formula  method  direct absorption at 589 nm [per μm]
scheelite-type strontium chromate  ML-r²SCAN shifted to the HSE06 gap  0